Estimates, from a fitted model

For each compound: ML-estimated Debye temperature Θ_D [kelvin]; ML-estimated hardness [GPa]; ML-estimated polycrystalline shear modulus [GPa]
BaMnGa<sub>12</sub>Co<sub>6</sub> is 337 6.4 57
orthorhombic NbNiGe<sub>0.95</sub>N<sub>0.05</sub> (space group Pnma, No. 62) is 397 7.7 80
hexagonal FeBi (space group P6<sub>3</sub>/mmc, No. 194) is 203 2.21 33
Gd<sub>0.05</sub>Ti<sub>0.95</sub>Zn<sub>2</sub> is 368 5.7 61
GdScSb is 255 2.99 39
CuIr<sub>2</sub>Te<sub>3.51</sub>S<sub>0.49</sub> is 168 3.08 27
Ag<sub>2</sub>Ti<sub>2</sub>Sb<sub>2</sub>OF<sub>2</sub> is 213 3.42 26
Re2NiSiC is 362 10.8 110
Mo<sub>1.03</sub>Pt<sub>1.97</sub> is 369 3.94 140
Y(AlPb)2 is 208 2.09 26
Hf<sub>4</sub>Pd<sub>2</sub>O is 184 7.3 50
Al<sub>0.12</sub>P<sub>0.88</sub> is 422 5.9 33
Pt<sub>8</sub>Au<sub>5</sub> is 218 1.33 55
hexagonal CrAs<sub>0.29</sub>Sb<sub>0.71</sub> (space group P6<sub>3</sub>/mmc, No. 194) is 336 5.2 59
Rb<sub>3</sub>P is 142 0.62 5.3
Mg<sub>0.95</sub>Ni<sub>0.05</sub>F<sub>2</sub> is 636 4.41 57
YAlPd2 is 254 3.98 38
tetragonal SrPtAl<sub>3</sub> (space group I4mm, No. 107) is 317 5.4 44
tetragonal CeMg<sub>2</sub>Sn<sub>2</sub> (space group I4/mmm, No. 139) is 238 2.34 26
Hf<sub>0.93</sub>Ta<sub>0.07</sub> is 204 2.22 46
Mn<sub>0.44</sub>Ni<sub>0.56</sub> is 407 3.74 70
Ti(IrGe)<sub>6</sub> is 286 8.9 80
NaSm0.98Si0.02Ge is 266 3.37 32
NdSbSe is 243 2.50 36